ML-r2SCAN gives CaCo3 (space group Cmcm) a density of states at the Fermi level of 0.58 per eV per atom.
ML-r²SCAN shifted to the HSE06 gap predicts that Ca5Sb3F (space group I4/mcm) has a static electronic birefringence of 0.13.